Machine-learning estimates, not calculations

| compound | system | method | remark | location of ε(0/-2) above the valence band edge [eV] |
|---|---|---|---|---|
| ferroelectric orthorhombic HfO2 | lutetium atom occupying a hafnium site paired with an extra, interstitial sodium atom | estimated HSE06 | shallow levels aren't counted | 5.72 |